Compound & Method & Remark & Threshold shift [V] \\
\hline
SiO$_{2}$/HfO$_{2}$ (amorphous, oxide dipole layer with P/Y = 75/25) & ML-r2SCAN meta-GGA & a learned potential made the glass; this method failed a lab check; the HfO2 is largely crystalline & -0.414 \\
amorphous SiO2/HfO2 with an oxide layer of 75% Pb and 25% Sn & ML-r2SCAN meta-GGA & a learned potential made the glass; this method failed a lab check; the HfO2 is largely crystalline & -0.720 \\
SiO$_{2}$/HfO$_{2}$ (amorphous, oxide dipole layer with Ba/Cs = 50/50) & ML-r2SCAN meta-GGA & a learned potential made the glass; this method failed a lab check; the HfO2 is largely crystalline & -1.845 \\
SiO$_{2}$/HfO$_{2}$ (amorphous, oxide dipole layer with Mg/Pm = 50/50) & ML-r2SCAN meta-GGA & a learned potential made the glass; this method failed a lab check; the HfO2 is largely crystalline & -0.460 \\
SiO$_{2}$/HfO$_{2}$ (amorphous, oxide dipole layer with Zr/Mo = 75/25) & ML-r2SCAN meta-GGA & a learned potential made the glass; this method failed a lab check; the HfO2 is largely crystalline & -0.143 \\
SiO$_{2}$/HfO$_{2}$ (amorphous, oxide dipole layer with Ti/Al = 75/25) & ML-r2SCAN meta-GGA & a learned potential made the glass; this method failed a lab check; the HfO2 is largely crystalline & 0.006 \\
SiO$_{2}$/HfO$_{2}$ (amorphous, oxide dipole layer with Al/Ge = 75/25) & ML-r2SCAN meta-GGA & a learned potential made the glass; this method failed a lab check; the HfO2 is largely crystalline & 0.176 \\
SiO$_{2}$/HfO$_{2}$ (amorphous, oxide dipole layer with Ge/Sn = 75/25) & ML-r2SCAN meta-GGA & a learned potential made the glass; this method failed a lab check; the HfO2 is largely crystalline & -0.081 \\
amorphous SiO2/HfO2 with an oxide layer of 50% Bi and 50% Ti, at 10.9×10¹⁴ cations/cm² & ML-r2SCAN meta-GGA & a learned potential made the glass; this method failed a lab check; the HfO2 is largely crystalline & -0.402 \\
SiO$_{2}$/HfO$_{2}$ (amorphous, oxide dipole layer with Ca/Lu = 50/50) & ML-r2SCAN meta-GGA & a learned potential made the glass; this method failed a lab check; the HfO2 is largely crystalline & -0.593 \\
SiO$_{2}$/HfO$_{2}$ (amorphous, oxide dipole layer with Nb/Ti = 75/25) & ML-r2SCAN meta-GGA & a learned potential made the glass; this method failed a lab check; the HfO2 is largely crystalline & -0.199 \\
SiO$_{2}$/HfO$_{2}$ (amorphous, oxide dipole layer with Sn/Ho = 50/50) & ML-r2SCAN meta-GGA & a learned potential made the glass; this method failed a lab check; the HfO2 is largely crystalline & -0.177 \\